Machine-learning estimates, not calculations

β-Ga2O3, B on Ga's site next to Zr on Ga's site by surrogate HSE06 → neutral binding energy 0.19 eV
wurtzite GaN, complex of Cl in place of one N atom and Si replacing a Ga atom by ML-predicted HSE06 → pair binding energy (Cl_N(+2) + Si_Ga(+1) → Cl_N–Si_Ga(+3)) -1.36 eV
monoclinic HfO2, nearest-neighbor pair of tellurium at an oxygen site and a Be_Hf substitution by surrogate HSE06 → binding energy (positive if they attract) (Be_Hf(0) + Te_O(+2) → Be_Hf–Te_O(+2)) 5.52 eV
α-quartz SiO2 (P3221), first-neighbour pair formed by Be occupying one Si site and an extra Si atom between lattice sites by surrogate HSE06 → binding energy (positive if they attract) (between neutral defects) 8.96 eV
m-ZrO2, nearest-neighbour pair of an interstitial Cu atom and F occupying one O site by surrogate HSE06 → binding energy with the Fermi level at the host's own trapped hole's level -0.67 eV
α-SnO, nearest-neighbor pair of an extra, interstitial carbon atom and interstitial beryllium by surrogate HSE06 → binding energy of the neutral pair 0.86 eV
theta-Al2O3, C on the Al sublattice as a nearest neighbour of C occupying one Al site by estimated HSE06 (remark: shallow levels aren't counted) → thermodynamic charge transition level (+2/0) from the valence band 3.2 eV
3C-SiC, B on the C site paired with Ga on the Si site by ML-estimated HSE06 → binding energy of the -1 complex 0.43 eV